# Output of a DFT surrogate for known or invented materials

According to ML-r²SCAN+rVV10, Se4SnSr2 (#160) (300 K) has a percentage of κ_lat carried by phonon coherences of 19.6.
At the ML-r²SCAN shifted to the HSE06 gap + SOC level, Cl6InKPb (#149) shows a n(E ⊥ c) at 589 nm of 1.84.
According to ML-DFT (r2SCAN), Pd7Ti (#225) has a transverse elastic wave velocity v_t of 2.42 km s⁻¹.
According to ML-r²SCAN+rVV10, Sn0.36Zn0.31Al0.23Ga0.1O1.525 glass (remark: a learned potential made the glass) has an average bond distance of 1.976 angstrom.